Surrogate-model predictions

| Crystal | Method | Remark | W_sep [J m-2] |
|---|---|---|---|
| NdBO3 (011)/CoAl2O4 (111) junction | ML-predicted r2SCAN+rVV10 | - | 1.75 |
| Ni3N (0001)/Si (110) junction | ML-predicted r2SCAN+rVV10 | this method failed a lab check: work of separation | 4.02 |
| NiB (010)/KErTe2 (10-14) junction | ML-predicted r2SCAN+rVV10 | this method failed a lab check: work of separation | 0.93 |
| ZrW2 (110)/Pt (111) junction | ML-predicted r2SCAN+rVV10 | - | 6.19 |
| t-ZrO2 (101)/SrIn2P2 (0001) junction | ML-predicted r2SCAN+rVV10 | - | 0.99 |
| MoB (001)/ScGe2 (010) junction | ML-predicted r2SCAN+rVV10 | - | 2.94 |
| CoGe (100)/KBrO3 (11-20) junction | ML-predicted r2SCAN+rVV10 | this method failed a lab check: work of separation | 1.36 |
| I4/mmm Dy2O2Te(103) on P-421m BaTe3(100) | ML-predicted r2SCAN+rVV10 | - | 0.43 |
| Im-3m Fe(110) on Fm-3m SnTe(111) | ML-predicted r2SCAN+rVV10 | this method failed a lab check: work of separation | 1.98 |
| Ti3B4 (001)/Co2Si (100) junction | ML-predicted r2SCAN+rVV10 | - | 5.58 |
| Ti3AlN (110)/NaI (100) junction | ML-predicted r2SCAN+rVV10 | this method failed a lab check: work of separation | 0.66 |
| Pnma YF3(010) on Pm-3m Mg3NF3(100) | ML-predicted r2SCAN+rVV10 | - | 0.59 |
| CuAl (11-2)/InN (11-20) junction | ML-predicted r2SCAN+rVV10 | this method failed a lab check: work of separation | 2.31 |
| MnPt (001)/TiSi2 (001) (Fddd) junction | ML-predicted r2SCAN+rVV10 | - | 3.65 |
| Al4CO4 (010)/hexagonal MoS2 (0001) junction | ML-predicted r2SCAN+rVV10 | - | 0.24 |
| Zr (0001)/TiSi (001) junction | ML-predicted r2SCAN+rVV10 | - | 3.38 |